Properties predicted by machine learning for real and hypothetical materials

Formula	Symmetry	System	Theory	Remark	Result
orthorhombic ZnTeAsP	No. 24	Zn vacancy, in the growth that favours it most	ML-r2SCAN with HSE06 band edges	further charges may be stable	ΔH_f (E_F = E_VBM + E_g/2) 0.8 eV
CaZr0.5Ge0.5O3/KNbO3 heterostructure, (001) orientation, at the in-plane lattice constant of Sr0.5Ca0.5SnO3	-	-	an ML model of a dielectric-dependent hybrid with spin–orbit coupling	this method failed a lab check	barrier height for electrons going from CaZr0.5Ge0.5O3 to KNbO3 -3.0 eV
amorphous SiO2–HfO2 dielectric stack incorporating a layer of Ho–Yb–O with cation fractions of 50% Ho and 50% Yb	-	-	ML-r²SCAN	a learned potential made the glass; this method failed a lab check; the HfO2 is largely crystalline	ΔVt -0.32 V
triclinic B5Te3Se2	No. 2	-	ML-r²SCAN	-	B_0 23 GPa
tetragonal Ba2InGa4Sn3	No. 115	-	ML-r²SCAN	-	B_0 46 GPa
non-crystalline Hf0.48La0.37Al0.15O1.099N0.427	-	-	ML-r2SCAN+rVV10	a learned potential made the glass	formation energy per atom -3.1 eV per atom
ZrSeNi4	Imma	-	ML-r²SCAN	-	plasma frequency 2.7 eV
K-terminated KMgF3(001) covered by Bi(0001)	-	-	ML-r2SCAN+rVV10	this method failed a lab check	interfacial work of separation 0.2 J/m²